tetragonal W4SiB (P4/mcc) / ML-r2SCAN / formation energy -0.16 eV per atom
orthorhombic Hf4Sn11SO32 (Fmmm) / ML-r²SCANh / formation energy -2.24 eV per atom
monoclinic CuMnAs2O7 (C2) / ML-r²SCAN+U / formation energy -1.47 eV per atom
cubic erbium dihydride (Fm-3m) / ML-r2SCAN / formation energy -0.82 eV per atom
monoclinic Ta2Cr4Si3C3 (C2/c) / ML-r2SCAN / formation energy -0.28 eV per atom
tetragonal Y3Al2Zn4 (I4122) / ML-r2SCAN / formation energy -0.46 eV per atom
trigonal Mo3RuAl5B3 (P-3m1) / ML-r2SCAN / formation energy -0.38 eV per atom
tetragonal Ca2Zn7Al (P-4m2) / ML-r2SCAN / formation energy -0.26 eV per atom